A fitted model's guesses for possibly hypothetical materials

formula & space group & theory & remark & result \\
\hline
cubic Ba2AlIr & Fm-3m & ML-DFT-r2SCAN & - & intrinsic resistivity at 300 K 61 μΩ·cm \\
trigonal Hf4Sc2Ag3B6PbO24 & P312 & ML-DFT-r2SCAN & without LO-TO splitting & ω_max(Γ) 1197 cm-1 \\